Machine-learning estimates, not calculations

{"formula": "P63/mmc LaSeF(10-10) on F-43m CdS(100)", "xc": "ML-estimated r2SCAN+rVV10", "work of separation [J/m²]": 0.8}
{"formula": "cubic tin telluride (110) on a tetragonal lanthanum oxytelluride (103) substrate", "xc": "ML-estimated r2SCAN+rVV10", "work of separation [J/m²]": 0.6}
{"formula": "R-3m Ca2Pt3O8(0001) on R-3m SrCN2(01-12)", "xc": "ML-estimated r2SCAN+rVV10", "work of separation [J/m²]": 0.9}
{"formula": "tetragonal Ti5Se4(100) on a hexagonal tantalum diboride (10-11) substrate", "xc": "ML-estimated r2SCAN+rVV10", "work of separation [J/m²]": 0.9}
{"formula": "hexagonal rhenium(0001) on a C40 tantalum digermanide (10-11) substrate", "xc": "ML-estimated r2SCAN+rVV10", "work of separation [J/m²]": 3.8}
{"formula": "Im-3m V(110) on Fm-3m Li2O(111)", "xc": "ML-estimated r2SCAN+rVV10", "remark": "this method failed a lab check: work of separation", "work of separation [J/m²]": 0.8}
{"formula": "hexagonal dysprosium(10-10) on a tetragonal titanium aluminide (101) substrate", "xc": "ML-estimated r2SCAN+rVV10", "work of separation [J/m²]": 2.5}
{"formula": "Fm-3m Pd(100) on I4/mmm MoSi2(001)", "xc": "ML-estimated r2SCAN+rVV10", "work of separation [J/m²]": 4.8}
{"formula": "rock-salt potassium hydride (110) on a rhombohedral MgPdF6(11-20) substrate", "xc": "ML-estimated r2SCAN+rVV10", "work of separation [J/m²]": 2.3}
{"formula": "CuAu(101)/MnP-type nickel monosilicide (011) stack", "xc": "ML-estimated r2SCAN+rVV10", "remark": "this method has passed no lab check, and failed one on pairs that react", "work of separation [J/m²]": 2.6}
{"formula": "orthorhombic V6Si5(010) on a cubic cesium lead fluoride (100) substrate", "xc": "ML-estimated r2SCAN+rVV10", "remark": "this method failed a lab check: work of separation", "work of separation [J/m²]": 1.2}
{"formula": "F-43m GaN(110) on Pnma GeSe(001)", "xc": "ML-estimated r2SCAN+rVV10", "work of separation [J/m²]": 1.1}
{"formula": "B2 YAg(110) on an orthorhombic potassium aurate (010) substrate", "xc": "ML-estimated r2SCAN+rVV10", "remark": "this method failed a lab check: work of separation", "work of separation [J/m²]": 0.7}
{"formula": "I4/mcm Ir3Si(101) on P4/mmm MnIr(110)", "xc": "ML-estimated r2SCAN+rVV10", "work of separation [J/m²]": 5}
{"formula": "cubic thorium mononitride (110) on a tetragonal barium peroxide (001) substrate", "xc": "ML-estimated r2SCAN+rVV10", "remark": "this method failed a lab check: work of separation", "work of separation [J/m²]": 5.3}
{"formula": "cubic yttrium dihydride (111) on a trigonal zirconium disulfide (0001) substrate", "xc": "ML-estimated r2SCAN+rVV10", "remark": "this method failed a lab check: work of separation", "work of separation [J/m²]": 1.8}
{"formula": "hexagonal Nb5N6(10-10) on a rhombohedral lanthanum aluminate (01-12) substrate", "xc": "ML-estimated r2SCAN+rVV10", "remark": "this method failed a lab check: work of separation", "work of separation [J/m²]": 2.4}
{"formula": "rutile ruthenium dioxide (100) on a cubic cesium fluoride (100) substrate", "xc": "ML-estimated r2SCAN+rVV10", "remark": "this method failed a lab check: work of separation", "work of separation [J/m²]": 0.4}
{"formula": "hexagonal ruthenium(10-10) on a MoSi2-type TaNi2(110) substrate", "xc": "ML-estimated r2SCAN+rVV10", "work of separation [J/m²]": 5.7}
{"formula": "P-3m1 Ti2O(10-10) on Fm-3m Pd(100)", "xc": "ML-estimated r2SCAN+rVV10", "work of separation [J/m²]": 5.4}
{"formula": "bcc niobium(110) on a rhombohedral neodymium aluminate (11-20) substrate", "xc": "ML-estimated r2SCAN+rVV10", "remark": "this method failed a lab check: work of separation", "work of separation [J/m²]": 2.2}
{"formula": "lanthanum(111)/sinoite-type disilicon dinitride oxide (110) stack", "xc": "ML-estimated r2SCAN+rVV10", "remark": "this method failed its lab check", "work of separation [J/m²]": 2.6}
{"formula": "cubic germanium(110) on a tetragonal lanthanum oxychloride (001) substrate", "xc": "ML-estimated r2SCAN+rVV10", "work of separation [J/m²]": 0.2}
{"formula": "Pmmn CuTe(001) on Pna21 ZnSiN2(100)", "xc": "ML-estimated r2SCAN+rVV10", "remark": "this method failed a lab check: work of separation", "work of separation [J/m²]": 0.4}
{"formula": "orthorhombic ZrPtGe(001) on a tetragonal lanthanum oxychloride (001) substrate", "xc": "ML-estimated r2SCAN+rVV10", "remark": "this method failed a lab check: work of separation", "work of separation [J/m²]": 0.7}
{"formula": "gold(111)/aluminium diboride-type yttrium diboride (10−11) stack", "xc": "ML-estimated r2SCAN+rVV10", "remark": "this method has passed no lab check, and failed one on pairs that react", "work of separation [J/m²]": 2.6}
{"formula": "Fm-3m Co2MnSi(211) on Cmcm BaPd(111)", "xc": "ML-estimated r2SCAN+rVV10", "work of separation [J/m²]": 2.3}
{"formula": "P63/mcm Zr5Al3C(0001) on I4/mcm KInTe2(100)", "xc": "ML-estimated r2SCAN+rVV10", "remark": "this method failed a lab check: work of separation", "work of separation [J/m²]": 1.4}
{"formula": "hexagonal Ti2GaC(0001) on a hexagonal SrAg5(0001) substrate", "xc": "ML-estimated r2SCAN+rVV10", "work of separation [J/m²]": 3}
{"formula": "Fm-3m VH2(110) on Pbca PdSe2(001)", "xc": "ML-estimated r2SCAN+rVV10", "remark": "this method failed a lab check: work of separation", "work of separation [J/m²]": 1.3}
{"formula": "cubic Laves phase PrPt2(111) on a fcc gold(100) substrate", "xc": "ML-estimated r2SCAN+rVV10", "work of separation [J/m²]": 3}
{"formula": "rhenium(0001)/anti-anatase-type dimolybdenum nitride (100) stack", "xc": "ML-estimated r2SCAN+rVV10", "remark": "this method has passed no lab check, and failed one on pairs that react", "work of separation [J/m²]": 4.1}